Dy2Co(SO4)2(TeO3)2 (P-1); ML-HSE (remark: 4f levels left out); predicted bandgap: 4.69 eV
ordered Hg0.5Zn0.5O (C2/c); ML-r²SCAN and HSE06; ε∞: 4.60
a-Al0.43Mg0.4Ga0.17O1.3; ML-r²SCAN+rVV10 (remark: a learned potential made the glass); volumetric mass density: 3.41 g/cm³
potassium hexahydridosilicate (Fm-3m), vacant hydrogen site (Va(H)); ML-DD-RSH-CAM (remark: further charges may be stable); trap level Et − Ev (0/1-): 4.63 eV
CoAl3O6 (Pc); ML-HSE; predicted bandgap: 4.28 eV
PbHgNpBr6 (P-31c); ML-r²SCAN+rVV10; bulk elastic modulus: 15.1 GPa
PbGe4Te4S (R3m); ML-HSE; predicted bandgap: 0.89 eV
cubic CaTe (100)/scheelite-type ZrGeO4 (001) heterojunction; ML-r²SCAN+rVV10 with HSE06 band edges; Ev(film) - Ev(substrate): 4.09 eV
a-Si0.71Sr0.17Ta0.12OxNy (N/(N+O) = 0.25); ML-r²SCAN (remark: a learned potential made the glass); ΔEf: -2.47 eV per atom
D03 LaMg3 (111) grown on fcc Co (100); ML-r²SCAN+rVV10 (remark: this method failed a lab check); ideal work of separation (W_sep): 2.78 J m-2
Td-MoTe2–monolayer SnO interface; ML-r²SCAN+rVV10 with HSE06 band edges (remark: this method failed a lab check); Ec − EF at the interface: 2.51 eV
B23Co30Fe47 amorphous alloy; ML-r²SCAN (remark: a learned potential made the glass); volumetric mass density: 7.67 g/cm³
Ga0.5In0.5P/Al0.125Ga0.875As0.875P0.125 heterostructure, pseudomorphic on GaAs(001); ML-HSE06 + SOC (remark: this method failed a lab check); Ev(first layer) - Ev(second layer): -0.36 eV
Y4ZnN2S (10-11) (P-6m2); ML-r²SCAN; E_surf: 1.13 J m-2
MgInAsSe (R3m); ML-HSEsol; static k value: 9.9
rhombohedral Fe2O3 (0001)/cubic HfO2 (111) heterojunction; ML-r²SCAN+rVV10 with HSE06 band edges; Ev(film) - Ev(substrate): 1.10 eV